# Learned estimates of DFT results for materials that may not exist (not first-principles results)

Q: What does ML-HSE06 give for Rb2LiVSe4 (#70)?
A: The refr. index is 2.04.

Q: What does ML-r2SCAN give for Ca2Nb2O7 (C2/m)?
A: The refr. index is 1.85.

Task: estimate the ML-r2SCAN result for NdBi2O4Cl (P4/mmm).
Answer: refr. index 2.27

Q: What does ML-HSE06 give for BaTeS (#63)?
A: The refr. index is 2.52.

Task: estimate the ML-r2SCAN result for BiOS (#139).
Answer: refr. index 2.99

Q: What does ML-r2SCANh, of the electrons alone, at long wavelengths give for LiBe4P3 (#119)?
A: The refr. index is 2.86.

Task: estimate the ML-HSE06 result for EuLaO3 (#44).
Answer: refr. index 1.97

Q: What does ML-r2SCAN+U and HSE06 give for ZnSrO2 (#33)?
A: The refr. index is 1.83.

Q: What does ML-r2SCAN and HSE06 give for BaLa2Ti3O10 (#11)?
A: The refr. index is 2.14.

Task: estimate the ML-HSE06, of the electrons alone, at long wavelengths result for Ba2PdCeO6 (#1).
Answer: refr. index 2.34

Q: What does ML-r2SCAN+U, of the electrons alone, at long wavelengths give for UWSe6 (#1)?
A: The refr. index is 3.22.

Q: What does ML-HSE06 give for MgSrTe2 (#160)?
A: The refr. index is 2.33.

Task: estimate the ML-HSE06 result for NaCoTaO4 (#8).
Answer: refr. index 1.94

Task: estimate the ML-r2SCAN and r2SCAN+rVV10 result for TmCuTe2 (#113).
Answer: refr. index 3.27

Q: What does ML-r2SCAN and r2SCAN+rVV10 give for ZnIn2SeO3 (#1)?
A: The refr. index is 2.32.

Q: What does ML-HSE06 give for BaIrF6 (#148)?
A: The refr. index is 1.610.